# Neural-network predictions for real and hypothetical materials (not first-principles results)

compound & space group & method & remark & result \\
\hline
TiGa3Ag6B3O14 & P-1 & ML-r2SCAN meta-GGA & - & isochoric specific heat at 298 K 0.421 J/(g K) \\
SrNd2N3O & P4122 & ML-PBEsol+U & - & total infrared intensity 7422 km/mol \\
Li$_3$La$_2$GaO$_6$ & P6$_3$/mmc & ML-r²SCAN shifted to the HSE06 gap & - & Abbe number 40.0 \\
ScPt in contact with AlGaN$_2$ (000$\bar{1}$) & - & ML-r²SCAN with HSE06 band edges & this method failed a lab check & hole barrier 2.53 eV \\
MnZr(SO4)3 & R3c & ML-r²SCAN+U & - & distance to the next conduction band of its spin 0.01 eV \\
CoGa$_2$Se$_4$ & I$\bar{4}$ & ML-r²SCAN shifted to the HSE06 gap & - & refractive index at 589 nm (along c) 2.83 \\
Bi$_{16}$Mg$_7$InO$_{48}$ & Fmmm & ML-r²SCAN+U & - & density 8.01 g/cm³ \\
LiGa8Ag7Se4S12 & P-1 & ML-r²SCAN shifted to the HSE06 gap & - & onset of direct absorption at 10 per μm 3.46 eV \\
C$_{10}$H$_6$CuN$_4$PdS$_4$ & P4$_2$/mmc & ML-r²SCAN+rVV10 & - & distance to the next valence band of its spin 0.009 eV \\
CoGaRhS$_4$ & P4$_1$22 & ML-rev-vdW-DF2 & - & volume 16.7 Å³ per atom \\
ordered ZnSe$_{0.8}$S$_{0.2}$ & Imm2 & ML-HSE06 hybrid DFT & - & predicted least direct gap 2.53 eV \\
Cs$_2$PbCeSe$_4$ & P2/m & ML-r²SCAN+rVV10 shifted to the HSE06 gap & - & onset of direct absorption at 1 per μm 1.54 eV \\